| Compound | Space group | Method | Result |
|---|---|---|---|
| ordered CuMo₀.₅W₀.₅S₄ | P6̄m2 | ML-r2SCAN+rVV10 shifted to the HSE06 gap | estimated E_onset − Eg 0.365 eV |
| LaPd₂P₂ | I4/mmm | ML-r²SCAN | resistivity–mean free path product along the best axis 16.3 ×10⁻¹⁶ Ω m² |